Crystal  Symmetry  Functional  Luminous transmittance of a 10 nm thick film [%]
monoclinic MgAu3Al5  C2/c, No. 15  ML-r²SCAN  51.2
monoclinic Ti11In5Cu2Te18  C2/m, No. 12  ML-r2SCAN+rVV10  34.4
MgNi2Zn  R-3m  ML-r²SCAN  34.1
monoclinic Pt2SiAs  P2_1/m, No. 11  ML-r²SCAN  25.2
monoclinic Au4ScGaAs2  P2/m, No. 10  ML-r²SCAN  19.5
Hf3CAsN  P-3m1  ML-r²SCAN  29.1
orthorhombic Co2SnRh3  Pmm2, No. 25  ML-r²SCAN  17.9
tetragonal Li8MgNi  P4mm, No. 99  ML-r²SCAN  52.9